Surrogate-model predictions

| Crystal | Theory | Remark | Work of separation [J/m²] |
|---|---|---|---|
| Cmcm La3TaO7(001) deposited on Fm-3m BaF2(110) | estimated r2SCAN+rVV10 | - | 0.85 |
| Pm-3m PbTiO3(110) deposited on Pa-3 RuS2(100) | estimated r2SCAN+rVV10 | - | 0.97 |
| Pm-3m AuZn(110) deposited on Pm-3m MgAu(110) | estimated r2SCAN+rVV10 | - | 2.38 |
| Fm-3m PaN(111) deposited on P-3m1 CaMg2Sb2(0001) | estimated r2SCAN+rVV10 | this method failed a lab check: work of separation | 1.47 |
| Pnma Cr3C(010) deposited on R-3m Bi3Se4(0001) | estimated r2SCAN+rVV10 | - | 3.2 |
| I41/amd YSi2(101) deposited on Fm-3m BaO(100) | estimated r2SCAN+rVV10 | this method failed a lab check: work of separation | 1.37 |
| Im-3m Cr(111) deposited on F-43m BeSe(110) | estimated r2SCAN+rVV10 | this method failed a lab check: work of separation | 1.25 |
| Pm-3m Ba3SnO(110) deposited on Fm-3m Al(110) | estimated r2SCAN+rVV10 | - | 1.12 |
| Pm-3m FeNi3(110) deposited on Pnma MoGe2(101) | estimated r2SCAN+rVV10 | - | 3.85 |
| P63/mmc Cd(10-10) on 6H SiC(0001)B | estimated r2SCAN+rVV10 | this method failed a lab check: work of separation | 2.32 |
| I4/mcm Ta5Ge3(110) on P63/mmc Ti2AlN(0001) | estimated r2SCAN+rVV10 | - | 4.96 |
| C2/m Ni3Sn4(001) deposited on P63/mmc Mg(10-11) | estimated r2SCAN+rVV10 | - | 1.75 |
| Fm-3m CaO(100) deposited on Pna21 MgSiN2(100) | estimated r2SCAN+rVV10 | - | 1.36 |
| I4/mmm NbGa3(101) deposited on Fm-3m PbSe(110) | estimated r2SCAN+rVV10 | this method failed a lab check: work of separation | 1.22 |
| Pm-3m PaIr3(100) on Fm-3m YP(100) | estimated r2SCAN+rVV10 | - | 3.88 |
| Pm-3m TmTl(111) on Pm-3m TbZn(111) | estimated r2SCAN+rVV10 | - | 3.1 |